Estimates, from a fitted model

For each compound: ML-estimated Poisson coefficient; ML-estimated volume per atom [Å³]; ML-estimated elastic modulus [GPa]; ML-estimated melting point [kelvins]
Al₀.₇₅Co₂.₂₅ZnB₂: 0.25, 9.78, 261, 1400
Hf2GaN: 0.24, 15.21, 261, 2400
Lu₄Fe₂CuS₉: 0.31, 20.7, 84, 1600
GeSbIrS₅: 0.25, 21.3, 67, 1100
W₅Cd₃ (No. 140): 0.29, 17.54, 203, 1800
InRu: 0.31, 16.62, 187, 1800
Fm-3m ZrMo4PC4: 0.27, 11.69, 375, 2400
Ni₄Sb₄.₂₈Sn₇.₇₂: 0.30, 22.0, 102, 910
Y₂Hf₀.₁₆Zr₁.₈₄O₇: 0.27, 13.05, 233, 2500
Nb₇O₈: 0.27, 12.04, 335, 2100
Ho₃Al₁₀Ni₁₉: 0.29, 13.26, 194, 1600
Cs5Mn2F9: 0.31, 21.6, 34.1, 920
K4V23: 0.30, 17.77, 76, 1500
Si₂P₂O: 0.21, 18.23, 79, 1500
Li₃Tl₂Br₅: 0.31, 27.1, 22.8, 650
SiMo5P2: 0.29, 14.14, 315, 2200
Rb₃HfFeCl₉: 0.28, 27.5, 25.8, 870
Y₂Cu₃O₆: 0.32, 12.15, 154, 1800
Eu₂InAs₃: 0.25, 26.9, 68, 1400
As₃ZnB₂: 0.19, 15.94, 186, 1500
InB₂Mo₅: 0.28, 13.54, 301, 2100
KFe₁.₉₄Co₀.₀₆As₂: 0.27, 20.3, 58, 1300
Cr₀.₅Mn₀.₅FePd: 0.30, 13.81, 173, 1500